# Estimates from a network trained on simulations for possibly hypothetical materials

Y5Zn2Ni4Ge3Sb4 (space group Pc); ML-r2SCAN; spectral width of the indefinite-permittivity range 0.000 eV
Zr2AuBe2 (space group P4/mbm); ML-r2SCAN; spectral width of the indefinite-permittivity range 0.000 eV